Calculated results with some random noise added

[approximate HSE06] germanium, substitutional Sn neighboring substitutional N: association energy for N_Ge^{-1} + Sn_Ge^{0} -> (N_Ge-Sn_Ge)^{-1} (isolated defects minus complex) = 0.66 eV
[approximate HSE06] ordered Hf0.5Zr0.5O2 (No. 7), W incorporated on the Hf sublattice neighboring F incorporated on the O sublattice, ordered arrangement of the alloy atoms (remark: some electrons of F_O–W_Hf(-2) may be the host's own; some electrons of W_Hf(-3) may be the host's own): association energy for F_O^{+1} + W_Hf^{-3} -> (F_O-W_Hf)^{-2} (isolated defects minus complex) = 0.43 eV
[approximate HSE06] monoclinic hafnium(IV) oxide (No. 14), Y incorporated on the Hf sublattice neighboring S incorporated on the O sublattice (remark: a level of S_O–Y_Hf may be missing): association energy for Fermi level in the middle of the gap (isolated defects minus complex) = 0.37 eV
[approximate HSE06] elemental silicon, interstitial C neighboring substitutional Te (remark: the host may rearrange around Te_Si–C_i(0)): association energy for Te_Si^{0} + C_i^{0} -> (Te_Si-C_i)^{0} (isolated defects minus complex) = 1.62 eV
[approximate HSE06] rutile titanium(IV) oxide (No. 136), Nb incorporated on the Ti sublattice neighboring Ga incorporated on the Ti sublattice (remark: sensitive to the host's soft mode): association energy for Ga_Ti^{0} + Nb_Ti^{+1} -> (Ga_Ti-Nb_Ti)^{+1} (isolated defects minus complex) = -0.43 eV
[approximate HSE06] MgO (Fm-3m), Li on Mg's site next to interstitial H: association energy for Li_Mg^{-1} + H_i^{+1} -> (Li_Mg-H_i)^{0} (isolated defects minus complex) = 0.8 eV
[approximate HSE06] c-boron monoarsenide, As-on-B antisite neighboring an As-on-B antisite: association energy for neutral pair from neutral constituents (isolated defects minus complex) = 0.53 eV
[approximate HSE06] zinc monoselenide, Cl incorporated on the Se sublattice neighboring Al incorporated on the Zn sublattice: association energy for Fermi level in the middle of the gap (isolated defects minus complex) = -0.69 eV
[approximate HSE06] monoclinic ZrO2 (P21/c), Ga on Zr's site next to Ga on Zr's site: association energy for Fermi level at the conduction band minimum (isolated defects minus complex) = 0.1 eV
[approximate HSE06] bixbyite In2O3 (Ia-3), Ti on In's site next to Zn on In's site: association energy for Fermi level at the conduction band minimum (isolated defects minus complex) = 0.56 eV
[approximate HSE06] rutile GeO2 (P42/mnm), vacancy of O next to a vacancy of O: association energy for v_O^{0} + v_O^{+1} -> (v_O-v_O)^{+1} (isolated defects minus complex) = 1.4 eV
[approximate HSE06] 4H-carborundum, Ga incorporated on the Si sublattice neighboring As incorporated on the Si sublattice: association energy for neutral pair from neutral constituents (isolated defects minus complex) = 3.77 eV
[approximate HSE06] β-trisilicon tetranitride, Ti incorporated on the Si sublattice neighboring C incorporated on the Si sublattice (remark: some electrons of C_Si–Ti_Si(-4) may be the host's own; C_Si–Ti_Si(-4) may not be converged): association energy for C_Si^{-2} + Ti_Si^{-2} -> (C_Si-Ti_Si)^{-4} (isolated defects minus complex) = -0.42 eV
[approximate HSE06] beta-Ga2O3 (C2/m), N on O's site next to Ti on Ga's site: association energy for N_O^{0} + Ti_Ga^{+1} -> (N_O-Ti_Ga)^{+1} (isolated defects minus complex) = -0.68 eV
[approximate HSE06] zinc-blende GaAs (F-43m), Sn on Ga's site next to a vacancy of Ga (remark: Sn_Ga–v_Ga can rearrange into a lower defect; v_Ga can rearrange into a lower defect): association energy for Sn_Ga^{+1} + v_Ga^{-2} -> (Sn_Ga-v_Ga)^{-1} (isolated defects minus complex) = 0.57 eV
[approximate HSE06] hexagonal boron nitride, Mg incorporated on the B sublattice neighboring Al incorporated on the B sublattice (remark: Al_B–Mg_B(+1) has rearranged away from the named sites): association energy for Al_B^{0} + Mg_B^{+1} -> (Al_B-Mg_B)^{+1} (isolated defects minus complex) = 0.83 eV